Rough figures, taken from calculations and perturbed at random

When an As(Si)-Mg(Si) pair in 4H-SiC is calculated with approximate HSE, the trap level E_t − E_v (0/−) is 1.65 eV.